# Learned estimates of DFT results for real and hypothetical materials (not simulated directly)

At the ML-DFT-r2SCAN level, Na3Ca9Sc3Zn6O23 (Cm, no. 8) shows an effective mass of electrons of 2.25 m₀. At the ML-r²SCAN+rVV10 level, AlAsSe3 (P-31m, no. 162) (at 300 K) shows a lattice thermal conductivity without isotope scattering of 2.66 W m⁻¹ K⁻¹.